ML-DFT (r2SCAN) predicts that BeAl2SiN4 [P1] (temperature: 300) has a mean lattice thermal conductivity with one isotope of each element at 300 K by the Boltzmann equation in r2SCAN of 110 W/(m K).
ML-r2SCAN+U predicts that Ni2WSeO7 [C2/m] (absolute temperature 300 K) has an isotopically pure lattice thermal conductivity of 3.23 W/(m K).